At the ML model of a dielectric-dependent hybrid with spin–orbit coupling level, the junction between β-AlGaO$_3$ and β-Al$_{0.75}$In$_{0.5}$Ga$_{0.75}$O$_3$ on β-Al$_{1.5}$Ga$_{0.5}$O$_3$($\bar{2}$01) (remark: this method failed a lab check) shows a hole barrier from the first layer into the second of -0.6 eV.

At the ML model of a dielectric-dependent hybrid with spin–orbit coupling level, the junction between PbTiO$_3$ and BaTiO$_3$ on LSAT(001) (remark: this method failed a lab check) shows a hole barrier from the first layer into the second of 1.0 eV.

According to an ML model of a dielectric-dependent hybrid with spin–orbit coupling, the junction between TlTaO$_3$ and La$_x$Bi$_{1-x}$InO$_3$ (x = 0.5) on KTa$_{0.25}$Nb$_{0.75}$O$_3$(001) (remark: this method failed a lab check) has a hole barrier from the first layer into the second of -0.2 eV.

At the ML model of a dielectric-dependent hybrid with spin–orbit coupling level, the junction between PbTiO$_3$ and K$_x$Ag$_{1-x}$NbO$_3$ (x = 0.5) on LaScO$_3$(001) (remark: this method failed a lab check) shows a hole barrier from the first layer into the second of 0.7 eV.

At the ML model of a dielectric-dependent hybrid with spin–orbit coupling level, KTaO3/CaZr0.75Ti0.25O3 on YInO3(001) (remark: this method failed a lab check) shows a hole barrier from the first layer into the second of 0.2 eV.

At the ML model of a dielectric-dependent hybrid with spin–orbit coupling level, the junction between AgNbO$_3$ and Sr$_x$Pb$_{1-x}$HfO$_3$ (x = 0.5) on KTaO$_3$(001) (remark: this method failed a lab check) shows a hole barrier from the first layer into the second of -0.1 eV.

According to an ML model of a dielectric-dependent hybrid with spin–orbit coupling, BaTiO3/NaSbO3 on CaTiO3(001) (remark: this method failed a lab check) has a hole barrier from the first layer into the second of 1.4 eV.

According to an ML model of a dielectric-dependent hybrid with spin–orbit coupling, the junction between β-AlIn$_x$Ga$_{1-x}$O$_3$ (x = 0.25) and β-(In$_x$Ga$_{1-x}$)$_2$O$_3$ (x = 0.125) on β-LuGaO$_3$(010) (remark: this method failed a lab check) has a hole barrier from the first layer into the second of 0.0 eV.

At the ML model of a dielectric-dependent hybrid with spin–orbit coupling level, the junction between SrSnO$_3$ and KTaO$_3$ on LaScO$_3$(001) (remark: this method failed a lab check) shows a hole barrier from the first layer into the second of -0.5 eV.

At the ML model of a dielectric-dependent hybrid with spin–orbit coupling level, the junction between PbTiO$_3$ and K$_x$Na$_{1-x}$NbO$_3$ (x = 0.5) on K$_{0.5}$Na$_{0.5}$NbO$_3$(001) (remark: this method failed a lab check) shows a hole barrier from the first layer into the second of 1.1 eV.

According to an ML model of a dielectric-dependent hybrid with spin–orbit coupling, La0.5Y0.5Al0.25Sc0.75O3/LaSc0.5In0.5O3 on BaSnO3(001) (remark: this method failed a lab check) has a hole barrier from the first layer into the second of 0.0 eV.

At the ML model of a dielectric-dependent hybrid with spin–orbit coupling level, the junction between β-(Al$_x$Ga$_{1-x}$)$_2$O$_3$ (x = 0.125) and β-Al$_x$In$_{1-x}$GaO$_3$ (x = 0.5) on β-Al$_{0.75}$Ga$_{1.25}$O$_3$(010) (remark: this method failed a lab check) shows a hole barrier from the first layer into the second of -0.2 eV.

At the ML model of a dielectric-dependent hybrid with spin–orbit coupling level, the junction between β-Al$_{1.25}$In$_{0.25}$Ga$_{0.5}$O$_3$ and β-AlIn$_x$Ga$_{1-x}$O$_3$ (x = 0.25) on β-Ga$_2$O$_3$($\bar{2}$01) (remark: this method failed a lab check) shows a hole barrier from the first layer into the second of -0.1 eV.

According to an ML model of a dielectric-dependent hybrid with spin–orbit coupling, β-Al1.25In0.5Ga0.25O3/β-Al1.25Ga0.75O3 on β-In0.25Ga1.75O3(−201) (remark: this method failed a lab check) has a hole barrier from the first layer into the second of 0.3 eV.

According to an ML model of a dielectric-dependent hybrid with spin–orbit coupling, the junction between Ba$_x$Sr$_{1-x}$TiO$_3$ (x = 0.5) and CaZrO$_3$ on La$_{0.5}$Y$_{0.5}$ScO$_3$(001) (remark: this method failed a lab check) has a hole barrier from the first layer into the second of 0.9 eV.

According to an ML model of a dielectric-dependent hybrid with spin–orbit coupling, the junction between Ca$_{0.5}$Pb$_{0.5}$Zr$_{0.75}$Sn$_{0.25}$O$_3$ and CaTiO$_3$ on KTaO$_3$(001) (remark: this method failed a lab check) has a hole barrier from the first layer into the second of 0.9 eV.

According to an ML model of a dielectric-dependent hybrid with spin–orbit coupling, the junction between NaNb$_x$Sb$_{1-x}$O$_3$ (x = 0.25) and LaGaO$_3$ on SrTiO$_3$(001) (remark: this method failed a lab check) has a hole barrier from the first layer into the second of -0.6 eV.

At the ML model of a dielectric-dependent hybrid with spin–orbit coupling level, the junction between β-Al$_{0.25}$In$_{0.25}$Ga$_{1.5}$O$_3$ and β-(Al$_x$Ga$_{1-x}$)$_2$O$_3$ (x = 0.625) on β-AlGaO$_3$(001) (remark: this method failed a lab check) shows a hole barrier from the first layer into the second of 0.3 eV.

At the ML model of a dielectric-dependent hybrid with spin–orbit coupling level, the junction between Ba$_x$Pb$_{1-x}$HfO$_3$ (x = 0.5) and SrSn$_x$Ti$_{1-x}$O$_3$ (x = 0.25) on LaInO$_3$(001) (remark: this method failed a lab check) shows a hole barrier from the first layer into the second of 0.3 eV.

According to an ML model of a dielectric-dependent hybrid with spin–orbit coupling, the junction between Sr$_x$Ca$_{1-x}$SnO$_3$ (x = 0.5) and KNb$_x$Sb$_{1-x}$O$_3$ (x = 0.25) on BaTiO$_3$(001) (remark: this method failed a lab check) has a hole barrier from the first layer into the second of -0.3 eV.

According to an ML model of a dielectric-dependent hybrid with spin–orbit coupling, the junction between K$_{0.5}$Ag$_{0.5}$Nb$_{0.75}$Sb$_{0.25}$O$_3$ and NaSbO$_3$ on SrTiO$_3$(001) (remark: this method failed a lab check) has a hole barrier from the first layer into the second of 1.0 eV.

According to an ML model of a dielectric-dependent hybrid with spin–orbit coupling, the junction between β-(In$_x$Ga$_{1-x}$)$_2$O$_3$ (x = 0.125) and β-(Al$_x$Ga$_{1-x}$)$_2$O$_3$ (x = 0.375) on β-Al$_{0.5}$Ga$_{1.5}$O$_3$(001) (remark: this method failed a lab check) has a hole barrier from the first layer into the second of 0.1 eV.

According to an ML model of a dielectric-dependent hybrid with spin–orbit coupling, the junction between PbZr$_x$Sn$_{1-x}$O$_3$ (x = 0.75) and La$_x$Y$_{1-x}$ScO$_3$ (x = 0.5) on K$_{0.5}$Ag$_{0.5}$NbO$_3$(001) (remark: this method failed a lab check) has a hole barrier from the first layer into the second of 0.7 eV.

According to an ML model of a dielectric-dependent hybrid with spin–orbit coupling, the junction between Sr$_x$Pb$_{1-x}$SnO$_3$ (x = 0.5) and AgNbO$_3$ on SrTiO$_3$(001) (remark: this method failed a lab check) has a hole barrier from the first layer into the second of -0.1 eV.

According to an ML model of a dielectric-dependent hybrid with spin–orbit coupling, β-Al1.25Ga0.75O3/β-Al0.25In0.25Ga1.5O3 on β-Ga2O3(−201) (remark: this method failed a lab check) has a hole barrier from the first layer into the second of -0.4 eV.

At the ML model of a dielectric-dependent hybrid with spin–orbit coupling level, the junction between LaLuO$_3$ and KTa$_x$Nb$_{1-x}$O$_3$ (x = 0.25) on KTa$_{0.25}$Nb$_{0.75}$O$_3$(001) (remark: this method failed a lab check) shows a hole barrier from the first layer into the second of 0.3 eV.

At the ML model of a dielectric-dependent hybrid with spin–orbit coupling level, the junction between PbZr$_x$Ti$_{1-x}$O$_3$ (x = 0.25) and SrHf$_x$Sn$_{1-x}$O$_3$ (x = 0.75) on SrZr$_{0.5}$Hf$_{0.5}$O$_3$(001) (remark: this method failed a lab check) shows a hole barrier from the first layer into the second of 1.5 eV.

According to an ML model of a dielectric-dependent hybrid with spin–orbit coupling, the junction between β-(Al$_x$Ga$_{1-x}$)$_2$O$_3$ (x = 0.75) and β-Al$_{0.25}$In$_{0.25}$Ga$_{1.5}$O$_3$ on β-Al$_{0.75}$Ga$_{1.25}$O$_3$(001) (remark: this method failed a lab check) has a hole barrier from the first layer into the second of -0.3 eV.

At the ML model of a dielectric-dependent hybrid with spin–orbit coupling level, the junction between β-(In$_x$Ga$_{1-x}$)$_2$O$_3$ (x = 0.25) and β-Al$_x$In$_{1-x}$GaO$_3$ (x = 0.5) on β-Al$_{1.25}$In$_{0.5}$Ga$_{0.25}$O$_3$(010) (remark: this method failed a lab check) shows a hole barrier from the first layer into the second of -0.2 eV.

According to an ML model of a dielectric-dependent hybrid with spin–orbit coupling, NaSbO3/SrZr0.5Sn0.5O3 on SrTiO3(001) (remark: this method failed a lab check) has a hole barrier from the first layer into the second of -0.2 eV.

According to an ML model of a dielectric-dependent hybrid with spin–orbit coupling, the junction between K$_x$Na$_{1-x}$NbO$_3$ (x = 0.5) and Sr$_x$Pb$_{1-x}$SnO$_3$ (x = 0.5) on BaSnO$_3$(001) (remark: this method failed a lab check) has a hole barrier from the first layer into the second of -0.1 eV.

According to an ML model of a dielectric-dependent hybrid with spin–orbit coupling, β-Al0.75In0.25GaO3/β-Al0.75Ga1.25O3 on β-Al0.25In0.25Ga1.5O3(010) (remark: this method failed a lab check) has a hole barrier from the first layer into the second of 0.0 eV.